Rough figures, taken from calculations and perturbed at random

α-Al2O3 in R-3c, no. 167, Si replacing Al paired with Ti replacing Al
functional: approximate HSE06
remark: some electrons of Si_Al(-3) may be the host's own
binding energy (positive if they attract) (Fermi level at the conduction band's bottom): -0.05 eV

ZB GaAs, Mg replacing Ga paired with Li at an interstitial site
functional: approximate HSE06
binding energy (positive if they attract) (between neutral defects): 1.51 eV

Ga1 In1 O4 Zn1 in P2/m, no. 10, Li replacing Zn paired with N replacing O, an ordered alloy
functional: approximate HSE06
remark: Li_Zn–N_O(+4) has rearranged away from the named sites; Li_Zn–N_O(+4) may not be converged; N_O(+4) may not be converged
binding energy (positive if they attract) (Li_Zn(0) + N_O(+4) → Li_Zn–N_O(+4)): 1.39 eV

bixbyite In2O3 in Ia-3, no. 206, F replacing O paired with the O vacancy
functional: approximate HSE06
binding energy (positive if they attract) (F_O(+1) + v_O(+1) + e⁻ → F_O–v_O(+1)): 0.02 eV

wurtzite GaN in P63mc, Be on Ga's site next to Zn on Ga's site
functional: approximate HSE06
remark: the host may rearrange around Be_Ga–Zn_Ga(+1)
binding energy (positive if they attract) (Be_Ga(0) + Zn_Ga(0) + h⁺ → Be_Ga–Zn_Ga(+1)): 1.24 eV

Hf1 O4 Zr1 in Pc, no. 7, Al replacing Zr paired with Si replacing Hf, an ordered alloy
functional: approximate HSE06
remark: some electrons of Al_Zr–Si_Hf(-3) may be the host's own; some electrons of Si_Hf(-2) may be the host's own
binding energy (positive if they attract) (Al_Zr(-1) + Si_Hf(-2) → Al_Zr–Si_Hf(-3)): 0.2 eV

monoclinic HfO2 in P21/c, In on Hf's site next to Si on Hf's site
functional: approximate HSE06
binding energy (positive if they attract) (In_Hf(-1) + Si_Hf(+1) → In_Hf–Si_Hf(0)): 0.63 eV